Estimates for ideal, clean interfaces

According to ML-predicted r2SCAN+rVV10, an orthorhombic CaAg(010)/hexagonal CaAgP(10-10) stack (remark: this method failed a lab check: work of separation) has a work of interfacial separation of 1.68 J m-2.

According to ML-predicted r2SCAN+rVV10, a tetragonal ZrAl3(001)/tetragonal MgGeP2(110) stack (remark: this method failed a lab check: work of separation) has a work of interfacial separation of 1.63 J m-2.

At the ML-predicted r2SCAN+rVV10 level, a hexagonal NbN(10-12)/cubic Ag(100) stack shows a work of interfacial separation of 2.76 J m-2.

According to ML-predicted r2SCAN+rVV10, a cubic ZrRh3(100)/tetragonal PaAs2(001) stack has a work of interfacial separation of 4.48 J m-2.